Ge$_2$P$_6$Pd$_2$S$_{13}$ (P1) was studied in ML-r2SCANh, where its formation enthalpy equals -0.31 eV per atom.

Bi$_2$SbO$_5$ (C2/c) was studied in ML-r2SCAN+U, where its m$_h$* equals 2.05 m_e.

Within ML-RPBE, the Co$_2$CuSn$_2$(010) surface (Pmma) is found to have a RPBE ΔE$_{ads}$(*H) of -0.57 eV.

F vacancy in BaCa2AgF8 (P-1) was studied in ML-hybrid DFT (HSE06) (remark: further charges may be stable), where its ε(0/1-) − E$_v$ equals 3.35 eV.

Within ML-r2SCAN+rVV10, amorphous zinc tin germanium tungsten oxide (Sn/(Zn+Sn+Ge+W) = 0.32, Ge/(Zn+Sn+Ge+W) = 0.15, W/(Zn+Sn+Ge+W) = 0.15) (remark: a learned potential made the glass) is found to have an energy of formation from the elements of -1.80 eV per atom.

Within ML-r2SCAN+D3, a-S-Te-Sb-Si (38 at.% Te, 16 at.% Sb and 6 at.% Si, balance S) (remark: a learned potential made the glass) is found to have a predicted bandgap without tail states of 1.20 eV.

Sc$_4$RhSi$_3$ (P4/mmm) was studied in ML-DFT (r2SCAN), where its predicted bandgap energy equals 0.00 eV.

Within ML-DFT (r2SCAN), Zr63SbN64 (Fm-3m) is found to have a predicted bandgap energy of 0.00 eV.